Surrogate-model predictions

Q: What does ML-predicted HSE06 give for the S_C-Fe_i associate in diamond (carbon)?
A: The complex binding energy for S_C[0] + Fe_i[0] -> (S_C-Fe_i)[0] (energy cost of separating the pair) is 2.54 eV.

Q: What does estimated HSE06 give for the Al_C-F_i associate in 4H-silicon carbide [#186]?
A: The complex binding energy for Al_C[0] + F_i[+1] -> (Al_C-F_i)[+1] (energy cost of separating the pair) is 2.01 eV.